Machine-learning estimates, not calculations

With ML-r2SCAN+rVV10, we obtain for the interface between Cd(0001) and fluorite-structured BaF2(111) (remark: this method failed a lab check: a work of adhesion's change between two substrates) a work of separation of 0.39 J/m². Calculations on MgB4(101) (Pnma)/CaZn2As2(10-11) (P-3m1) with ML-r2SCAN+rVV10 yield a work of separation of 1.37 J/m². With ML-r2SCAN+rVV10, we obtain for RbAu(110) (Pm-3m)/LaGaO3(100) (Pnma) a work of separation of 0.66 J/m². Calculations on V3B4(001) (Immm)/SmSF(001) (P4/nmm) with ML-r2SCAN+rVV10 (remark: this method failed a lab check: work of separation) yield a work of separation of 2.1 J/m².